Machine-learning estimates, not calculations

Ir(111) on Nb-ended NbB2(0001) (aluminium diboride structure) was studied in ML-r2SCAN+rVV10 (remark: this method has passed no lab check, and failed one on pairs that react), where its work of separation (WoS) equals 6.34 J/m².
ScRh3(110)/Sr3V2O8(0001) was studied in ML-r2SCAN+rVV10 (remark: this method failed a lab check: work of separation), where its work of interfacial separation equals 1.26 J/m².
Within ML-r2SCAN+rVV10, TaO2(110)/SrO(100) (remark: this method failed a lab check: work of separation) is found to have a work of interfacial separation of 1.49 J/m².
Within ML-r2SCAN+rVV10, TiAl(001)/SiO2(100) (P41212) (remark: this method failed a lab check: work of separation) is found to have a work of interfacial separation of 3.25 J/m².
ScSi(001)/Mo5Si3(100) was studied in ML-r2SCAN+rVV10, where its work of interfacial separation equals 3.18 J/m².
Within ML-r2SCAN+rVV10, LaCuO2(01-12)/Tm2O2S(0001) is found to have a work of interfacial separation of 1 J/m².
MoB(001)/Lu(10-11) was studied in ML-r2SCAN+rVV10, where its work of interfacial separation equals 3.81 J/m².
ScSe(100)/TiW(100) [bcc (100)] was studied in ML-r2SCAN+rVV10, where its work of interfacial separation equals 1.94 J/m².
Within ML-r2SCAN+rVV10, YbSi2(11-20)/MgCl2(0001) (remark: this method failed a lab check: work of separation) is found to have a work of interfacial separation of 0.31 J/m².
Within ML-r2SCAN+rVV10, ScPt(111)/tetragonal BaTiO3(100) (remark: this method failed a lab check: work of separation) is found to have a work of interfacial separation of 2.6 J/m².
Within ML-r2SCAN+rVV10, TbMg(100)/W2B(101) is found to have a work of interfacial separation of 3.83 J/m².
Within ML-r2SCAN+rVV10, Im-3m W(110) on Fm-3m Xe(100) (remark: this method failed a lab check: work of separation) is found to have a work of interfacial separation of 0.22 J/m².
Within ML-r2SCAN+rVV10, R-3 BiI3(0001) on F-43m GaP(111)A is found to have a work of interfacial separation of 0.62 J/m².
Within ML-r2SCAN+rVV10, Th(110)/SrCN2(01-12) (remark: this method failed a lab check: work of separation) is found to have a work of interfacial separation of 0.87 J/m².
Within ML-r2SCAN+rVV10, PdHg(111)/InOF(101) (remark: this method failed a lab check: work of separation) is found to have a work of interfacial separation of 0.88 J/m².
Within ML-r2SCAN+rVV10, Ra(110)/NbB(010) is found to have a work of interfacial separation of 1.24 J/m².